| Formula | Theory | Remark | Static dielectric constant ε0 |
|---|---|---|---|
| amorphous Ta68C32 oxide | ML-DFT (r2SCAN) | a learned potential made the glass | 14.8 |
| amorphous B₀.₇₅Si₀.₂₂Zr₀.₀₃O₁.₆₃ | ML-DFT (r2SCAN) | a learned potential made the glass | 3.76 |
| amorphous B₀.₄₅Al₀.₁₉Zr₀.₁₈Zn₀.₁₈O₁.₅ | ML-DFT (r2SCAN) | a learned potential made the glass | 9.3 |
| amorphous Cu54Co46 oxynitride with 26% N | ML-DFT (r2SCAN) | a learned potential made the glass | 14.9 |
| amorphous Sb76La16W8 oxide | ML-DFT (r2SCAN) | a learned potential made the glass | 16.2 |
| amorphous Nb67Ta16Ti9Ga8 oxide | ML-DFT (r2SCAN) | a learned potential made the glass | 21.7 |
| amorphous silicon magnesium oxynitride (Mg/(Si+Mg) = 0.32, N/(N+O) = 0.13) | ML-DFT (r2SCAN) | a learned potential made the glass | 6.49 |
| amorphous Hf24Al13Te60Se3 | ML-DFT (r2SCAN) | a learned potential made the glass | 17.4 |
| amorphous Mo72Hf22Zr6 oxide | ML-DFT (r2SCAN) | a learned potential made the glass | 12.9 |
| amorphous Zn88Co12 oxide | ML-DFT (r2SCAN) | a learned potential made the glass | 12.5 |
| amorphous Ta43Cu29Nb28 oxide | ML-DFT (r2SCAN) | a learned potential made the glass | 19.5 |
| amorphous Ag72Se15Ti13 oxide | ML-DFT (r2SCAN) | a learned potential made the glass | 17.0 |
| amorphous boron silicon oxynitride (Si/(B+Si) = 0.04, N/(N+O) = 0.32) | ML-DFT (r2SCAN) | a learned potential made the glass | 4.13 |
| amorphous Al51Si34Y15 oxide | ML-DFT (r2SCAN) | a learned potential made the glass | 8.0 |
| amorphous strontium aluminum hafnium lanthanum oxynitride (Al/(Sr+Al+Hf+La) = 0.33, Hf/(Sr+Al+Hf+La) = 0.18, La/(Sr+Al+Hf+La) = 0.14, N/(N+O) = 0.41) | ML-DFT (r2SCAN) | a learned potential made the glass | 15.4 |
| amorphous Si40Zn37Y23 oxide | ML-DFT (r2SCAN) | a learned potential made the glass | 10.3 |
| amorphous W79Ta21 oxide | ML-DFT (r2SCAN) | a learned potential made the glass | 13.2 |
| amorphous Ge13Al20Y67 | ML-DFT (r2SCAN) | a learned potential made the glass | 17.0 |
| amorphous Ta₀.₄₁La₀.₂₁Zr₀.₂Ti₀.₁₈O₂.₁ | ML-DFT (r2SCAN) | a learned potential made the glass | 22.4 |
| amorphous Ta₀.₇₂Sc₀.₁₇Hf₀.₁₁O₂.₂₇ | ML-DFT (r2SCAN) | a learned potential made the glass | 18.7 |
| amorphous Pb53Ti19La17Hf11 oxide | ML-DFT (r2SCAN) | a learned potential made the glass | 22.0 |
| amorphous Zn84Ga10W6 oxide | ML-DFT (r2SCAN) | a learned potential made the glass | 13.4 |
| amorphous Ti₀.₆₇La₀.₂₈Si₀.₀₅O₁.₈₆ | ML-DFT (r2SCAN) | a learned potential made the glass | 26.0 |
| amorphous hafnium magnesium aluminum oxynitride (Mg/(Hf+Mg+Al) = 0.11, Al/(Hf+Mg+Al) = 0.07, N/(N+O) = 0.3) | ML-DFT (r2SCAN) | a learned potential made the glass | 21.1 |